amorphous Si15Se40Te45 was studied in ML-r2SCAN+rVV10 (remark: a learned potential made the glass), where its density equals 4.60 g/cm³.
Within ML-r2SCAN meta-GGA, Li₄Si₆B₃N₁₀ (space group Imma) (remark: without LO-TO splitting) is found to have a top optical phonon of 1392 cm⁻¹.